Output of a DFT surrogate.

fluorite-type PtIn2(111)/tetragonal InGaAs2(112) [zincblende (110)] stack by ML-r2SCAN+rVV10 with HSE06 band edges (remark: this method failed a lab check) => Ec − EF at the interface 0.24 eV
AlAsP (50% P)/AlGaP (31.25% Al) heterojunction, (110) orientation, at the in-plane lattice constant of GaAs0.375P0.625 by ML-HSE06 with spin–orbit coupling (remark: this method failed a lab check) => conduction band offset ΔEc (positive if lower in AlAs0.5P0.5) 0.36 eV
WB2/O-terminated diamond(111) stack by ML-r²SCAN => interface energy per unit area -3.24 J/m2
Sc(0001) in contact with SiO2(111) (α-cristobalite type) by ML-r2SCAN+rVV10 (remark: this method failed a lab check) => ideal work of separation 2.14 J/m2